Compound & Space group & System & Theory & Remark & Result \\
\hline
C$_{4}$H$_{7}$ClN$_{2}$Na$_{2}$O$_{4}$Se & Imma, No. 74 & carbon-site vacancy & ML-r2SCAN+rVV10 with HSE06 band edges & further charges may be stable & E(+1/0) - E$_{VBM}$ 0.59 eV \\
Be1 O8 Si1 Ta2 & I$\bar{4}$m2, No. 119 & - & ML-r2SCAN meta-GGA & - & electron band mass 1.39 m₀ \\
YFe2 & P63/mmc & (10-12) surface & ML-r2SCAN+rVV10 & - & surface energy per unit area 1.68 J/m² \\
Fm-3m RbH(100) on P4/nmm ThOTe(001) & - & - & ML-r2SCAN+rVV10 with HSE06 band edges & - & hole barrier from RbH into ThOTe 0.46 eV \\
Al10 B12 Ba8 O41 & P$\bar{1}$, No. 2 & tungsten substituting for boron & ML-HSE06 hybrid DFT & further charges may be stable & E(0/-1) - E$_{VBM}$ 5.09 eV \\
Ba1 C2 & Cmmm, No. 65 & - & ML-HSEsol & - & static ε$_{r}$ 10.8 \\
Pd(111) deposited on Si-terminated V$_{3}$Si(111) (A15 type) & - & - & ML-r2SCAN+rVV10 & this method failed a lab check & work of separation 4.47 J/m² \\
MgZn3S4 & P-43m & Al on Zn's site & ML-HSE06 hybrid DFT & further charges may be stable & E(+1/0) - E$_{VBM}$ 3.55 eV \\
Hf2Zr3Ge5 & Cmcm & - & ML-r2SCAN, quasi-harmonic to first order & - & mean linear thermal expansion coefficient at 300 K from r2SCAN 9.6 ppm/K \\
Mg1 Mn2 O4 & I4$_{1}$/amd, No. 141 & - & ML-r2SCAN meta-GGA & without LO-TO splitting & highest-frequency Γ mode without LO–TO splitting 679 cm^-1 \\
C$_{16}$H$_{17}$ClO$_{6}$ & C2, No. 5 & - & ML-r2SCAN meta-GGA & - & ε$_{∞}$ 2.70 \\
GaAs$_{1-x}$Sb$_{x}$ (x = 0.4375)/Al$_{0.25}$Ga$_{0.75}$As$_{0.5}$Sb$_{0.5}$ on a (001) InP substrate & - & - & ML-HSE06+SOC & this method failed a lab check & hole barrier from GaAs$_{0.5625}$Sb$_{0.4375}$ into Al$_{0.25}$Ga$_{0.75}$As$_{0.5}$Sb$_{0.5}$ 0.10 eV \\
Ag1 Cl2 K1 & Cmcm, No. 63 & - & ML-r2SCAN+rVV10 & - & hole effective mass m$_{h}$* 1.50 m₀ \\
(101)-oriented F11 Mg4 Na3 O1 Sn1 surface & Pm, No. 6 & - & ML-r2SCAN+rVV10 & - & surface energy per unit area 0.69 J/m² \\
Ba2AlUO6 & Fm-3m & - & ML-r2SCAN meta-GGA & - & K$_{0}$ 156 GPa \\
cubic perovskite RbCaBr$_{3}$ & - & - & ML-HSE06 hybrid DFT & - & estimated E$_{g}$ 5.48 eV \\